Estimated by a model fitted to DFT

Formula	Space group	Case	Functional	Remark	Result
zincblende ZnS	F-43m, no. 216	H_i-Ti_Zn pair	ML-predicted HSE06	-	binding energy (positive if they attract) (Ti_Zn(+1) + H_i(+1) → Ti_Zn–H_i(+2)) -0.3 eV
low quartz (SiO2)	-	V_Si-Y_Si pair	ML-HSE06	shallow levels aren't counted	transition level above valence band (0/-1) 2.36 eV
baddeleyite-type HfO2	-	P_Hf-C_O pair	estimated HSE06	shallow levels aren't counted	transition level below conduction band (+7/+5) 4.32 eV
hexagonal GeO2	-	Si_Ge-Mo_Ge pair	ML-predicted HSE06	-	binding energy (positive if they attract) (Mo_Ge(+1) + Si_Ge(0) → Mo_Ge–Si_Ge(+1)) 0.1 eV
wurtzite ZnO	P63mc	P on O's site next to Zr on Zn's site	ML-HSE06	-	binding energy (positive if they attract) (between neutral defects) 2.3 eV
InGaZnO4	P2/m, no. 10	H_i-Ag_In pair, ordered mixed crystal	ML-HSE06	-	binding energy (positive if they attract) (Ag_In(-2) + H_i(+1) → Ag_In–H_i(-1)) 1.32 eV
InP	F-43m, no. 216	migration of the manganese interstitial, zinc-blende, 1+ charge state	estimated HSE06	-	migration barrier 0.91 eV
zircon (ZrSiO4)	-	C_O-B_Zr pair	ML-estimated HSE06	shallow levels aren't counted	transition level above valence band (-1/-2) 4.31 eV
rocksalt MgO	-	Lu_Mg-Fe_Mg pair	ML-HSE06	shallow levels aren't counted	transition level below conduction band (+3/+2) 6.47 eV
cubic Y2O3	Ia-3	Sc on Y's site next to Se on O's site	ML-estimated HSE06	-	binding energy (positive if they attract) (Sc_Y(-1) + Se_O(-1) → Sc_Y–Se_O(-2)) 0.56 eV
wurtzite GaN	P63mc	Be on Ga's site next to Y on Ga's site	surrogate HSE06	-	binding energy (positive if they attract) (Fermi level at the valence band's top) 0.36 eV
diamond cubic Si	-	Fe_i-Cr_Si pair	ML-predicted HSE06	-	binding energy (positive if they attract) (between neutral defects) 0.4 eV